Estimated by a model fitted to DFT

{"formula": "P6/mmm YB2(11-20) on P63/mmc Sr(0001)", "xc": "estimated r2SCAN+rVV10", "work of interfacial separation [J/m^2]": 1.5}
{"formula": "monoclinic SrBi2O4 (100) on a tetragonal AgInSe2 (110) substrate", "xc": "estimated r2SCAN+rVV10", "work of interfacial separation [J/m^2]": 0.5}
{"formula": "cubic Mo3Ge (100) on a hexagonal Re (10-11) substrate", "xc": "estimated r2SCAN+rVV10", "work of interfacial separation [J/m^2]": 5.3}
{"formula": "cubic Pd3Sn (110) on a cubic YPt3 (110) substrate", "xc": "estimated r2SCAN+rVV10", "work of interfacial separation [J/m^2]": 4.2}
{"formula": "Pnma BiCuS2(001) on F-43m InP(100)", "xc": "estimated r2SCAN+rVV10", "work of interfacial separation [J/m^2]": 0.7}
{"formula": "tetragonal Rb2HgO2 (001) on a tetragonal MgGeP2 (001) substrate", "xc": "estimated r2SCAN+rVV10", "work of interfacial separation [J/m^2]": 0.4}
{"formula": "P63/mcm Nb5N6(0001) on P63/mmc Mg(0001)", "xc": "estimated r2SCAN+rVV10", "work of interfacial separation [J/m^2]": 1.4}
{"formula": "hexagonal Mg (10-11) on a hexagonal Ti2AlC (0001) substrate", "xc": "estimated r2SCAN+rVV10", "work of interfacial separation [J/m^2]": 2.6}
{"formula": "tetragonal AgGaSe2 (103) on a hexagonal MoTe2 (0001) substrate", "xc": "estimated r2SCAN+rVV10", "work of interfacial separation [J/m^2]": 0.3}
{"formula": "cubic YNi2 (110) on a hexagonal NaO (10-10) substrate", "xc": "estimated r2SCAN+rVV10", "remark": "this method failed a lab check: work of separation", "work of interfacial separation [J/m^2]": 2.9}
{"formula": "tetragonal WSi2 (101) on a tetragonal MgGeAs2 (100) substrate", "xc": "estimated r2SCAN+rVV10", "remark": "this method failed a lab check: work of separation", "work of interfacial separation [J/m^2]": 1.6}
{"formula": "I4/mmm Ba2SnO4(001) on P63mc CuI(10-10)", "xc": "estimated r2SCAN+rVV10", "work of interfacial separation [J/m^2]": 0.6}
{"formula": "tetragonal Ir3Si (101) on a cubic LuPd (110) substrate", "xc": "estimated r2SCAN+rVV10", "work of interfacial separation [J/m^2]": 4.1}
{"formula": "tetragonal Zr5Te4 (100) on an orthorhombic LaGaO3 (001) substrate", "xc": "estimated r2SCAN+rVV10", "remark": "this method failed a lab check: work of separation", "work of interfacial separation [J/m^2]": 1.1}
{"formula": "C2/m BiSe2(10-1) on R-3c GaF3(11-20)", "xc": "estimated r2SCAN+rVV10", "work of interfacial separation [J/m^2]": 0.6}
{"formula": "orthorhombic KNbO3 (010) on a tetragonal AlInP2 (100) [zincblende (110)] substrate", "xc": "estimated r2SCAN+rVV10", "work of interfacial separation [J/m^2]": 1.5}
{"formula": "hexagonal Pt2Ge (10-10) on a rhombohedral AlF3 (01-12) substrate", "xc": "estimated r2SCAN+rVV10", "remark": "this method failed a lab check: work of separation", "work of interfacial separation [J/m^2]": 0.4}
{"formula": "cubic Au (110) on a tetragonal Pt3Ge (101) substrate", "xc": "estimated r2SCAN+rVV10", "work of interfacial separation [J/m^2]": 2.5}
{"formula": "cubic HoTl (110) on a cubic PrPt2 (111) substrate", "xc": "estimated r2SCAN+rVV10", "work of interfacial separation [J/m^2]": 2.8}
{"formula": "cubic SrMg (100) on a cubic BaSnO3 (110) substrate", "xc": "estimated r2SCAN+rVV10", "remark": "this method failed a lab check: work of separation", "work of interfacial separation [J/m^2]": 2.4}
{"formula": "hexagonal Sc5Si3 (10-10) on a tetragonal TiAl (110) substrate", "xc": "estimated r2SCAN+rVV10", "work of interfacial separation [J/m^2]": 2.8}
{"formula": "cubic YPt2 (110) on a cubic Dy2O3 (110) substrate", "xc": "estimated r2SCAN+rVV10", "remark": "this method failed a lab check: work of separation", "work of interfacial separation [J/m^2]": 1.9}
{"formula": "cubic Co (111) on an orthorhombic BaAg2 (011) substrate", "xc": "estimated r2SCAN+rVV10", "work of interfacial separation [J/m^2]": 1.9}
{"formula": "Im-3m W(110) on P4/mmm Ba2Nb5O9(001)", "xc": "estimated r2SCAN+rVV10", "work of interfacial separation [J/m^2]": 1.9}
{"formula": "orthorhombic NiFe2O4 (100) [spinel (110)] on a cubic Cs2PtCl6 (110) substrate", "xc": "estimated r2SCAN+rVV10", "work of interfacial separation [J/m^2]": 0.4}
{"formula": "hexagonal Ti3Al (10-10) on a hexagonal Er (10-11) substrate", "xc": "estimated r2SCAN+rVV10", "work of interfacial separation [J/m^2]": 3}
{"formula": "orthorhombic Hf3AlN (021) on a trigonal Ta2C (10-10) substrate", "xc": "estimated r2SCAN+rVV10", "work of interfacial separation [J/m^2]": 5.5}
{"formula": "Ta2O5 (111)/W (110) interface", "xc": "estimated r2SCAN+rVV10", "remark": "this method failed a lab check: a work of adhesion's change between two substrates", "work of separation (WoS) [J/m^2]": 1.9}
{"formula": "F-43m ScAuSn(100) on R-3m Ba2PCl(10-14)", "xc": "estimated r2SCAN+rVV10", "work of interfacial separation [J/m^2]": 1.2}
{"formula": "cubic VN (100) on a cubic InAs (100) substrate", "xc": "estimated r2SCAN+rVV10", "remark": "this method failed a lab check: work of separation", "work of interfacial separation [J/m^2]": 0.8}
{"formula": "cubic ZnS (100) on a tetragonal BiOF (001) substrate", "xc": "estimated r2SCAN+rVV10", "work of interfacial separation [J/m^2]": 0.6}
{"formula": "tetragonal NbBO4 (110) on a hexagonal PrBr3 (11-20) substrate", "xc": "estimated r2SCAN+rVV10", "work of interfacial separation [J/m^2]": 0.2}